Surrogate-model predictions

ML-estimated r²SCAN+rVV10 run on orthorhombic BaZnOS (010)/orthorhombic SrCaSi (101) junction finished: work of separation (WoS) = 0.65 J m-2
ML-estimated r²SCAN+rVV10 run on Cmcm ZrGe2(010) on R-3m KLuS2(10-11) (remark: this method failed a lab check: work of separation) finished: work of separation (WoS) = 0.55 J m-2
ML-estimated r²SCAN+rVV10 run on Fd-3m Si(110) on Immm Sr2PdO3(001) finished: work of separation (WoS) = 1.33 J m-2
ML-estimated r²SCAN+rVV10 run on cubic Ir (110)/WC-type ZrTe (112̄0) junction finished: work of separation (WoS) = 3.9 J m-2
ML-estimated r²SCAN+rVV10 run on orthorhombic PtSi (100)/α-Ti₃SiC₂ (0001) junction finished: work of separation (WoS) = 4.49 J m-2
ML-estimated r²SCAN+rVV10 run on hexagonal SrPd₅ (112̄1)/tetragonal Mo₅Si₃ (101) junction finished: work of separation (WoS) = 3.99 J m-2
ML-estimated r²SCAN+rVV10 run on cubic HfN (100)/orthorhombic Ru₅Si₃ (010) junction finished: work of separation (WoS) = 3.41 J m-2
ML-estimated r²SCAN+rVV10 run on tetragonal FePt (100)/tetragonal Tb₂O₂Te (102) junction (remark: this method failed a lab check: work of separation) finished: work of separation (WoS) = 1.96 J m-2
ML-estimated r²SCAN+rVV10 run on Pm-3n Nb3Te(111) on Fm-3m AcH2(111) finished: work of separation (WoS) = 2.3 J m-2
ML-estimated r²SCAN+rVV10 run on orthorhombic PtGe (001)/cubic PbSe (100) junction (remark: this method failed a lab check: work of separation) finished: work of separation (WoS) = 0.77 J m-2
ML-estimated r²SCAN+rVV10 run on orthorhombic GeS (100)/cubic GaSb (110) junction finished: work of separation (WoS) = 0.29 J m-2
ML-estimated r²SCAN+rVV10 run on P63/mmc Sr(10-11) on I4/m Ti5Se4(110) finished: work of separation (WoS) = 1.1 J m-2